Machine-learning estimates, not calculations

Formula & Functional & Remark & Work of separation [J/m²] \\
\hline
rhombohedral NaBiO$_{3}$(0001) covered by hexagonal TaSi$_{2}$(0001) & surrogate r2SCAN+rVV10 & this method failed a lab check: work of separation & 4.6 \\